Estimates for ideal, clean interfaces

crystal	functional	remark	work per unit area to separate the interface into two free surfaces [J/m2]
Pm-3m YB6(111) on I41md NbP(101)	ML-estimated r²SCAN+rVV10	-	2
F-43m InP(110) on Pnma LaInO3(110)	ML-estimated r²SCAN+rVV10	-	1.1
rutile IrO2(110)/CsCl-type NdHg(111) stack	ML-estimated r²SCAN+rVV10	-	4.3
cubic BaNbO3(110)/cubic NbO(100) stack	ML-estimated r²SCAN+rVV10	-	2.3
cubic C(111)/rhombohedral SrNiF6(11-20) stack	ML-estimated r²SCAN+rVV10	-	1.8
cubic ZrRh3(100)/marcasite-type NiSb2(101) stack	ML-estimated r²SCAN+rVV10	-	3.3
hexagonal MgB2(10-10)/cubic BeS(111)B stack	ML-estimated r²SCAN+rVV10	this method failed a lab check: work of separation	2.4
trigonal SrGeTeO6(11-22)/rhombohedral Sb2Te3(0001) stack	ML-estimated r²SCAN+rVV10	-	0.3
L21 Co2FeAl(111)/cubic ZrC(100) stack	ML-estimated r²SCAN+rVV10	-	3.5
cubic ScPtSb(110)/cubic Li3Sb(110) stack	ML-estimated r²SCAN+rVV10	-	1.8
orthorhombic Cu2SnTe3(101)/rhombohedral RbSmSe2(0001) stack	ML-estimated r²SCAN+rVV10	this method failed a lab check: work of separation	0.3
P-6m2 GaSe(0001) on R-3m YOF(01-12)	ML-estimated r²SCAN+rVV10	-	0.4
Pnma TiSi(210) on Pm-3n Cr3Si(100)	ML-estimated r²SCAN+rVV10	-	3.6
rhombohedral MoB2(10-14)/tetragonal Sn(110) stack	ML-estimated r²SCAN+rVV10	-	2
tetragonal PdHg(101)/rhombohedral CaCN2(11-20) stack	ML-estimated r²SCAN+rVV10	this method failed a lab check: work of separation	0.7
P6/mmm TiB2(10-11) on Pm-3n Mo3Ga(110)	ML-estimated r²SCAN+rVV10	-	4.6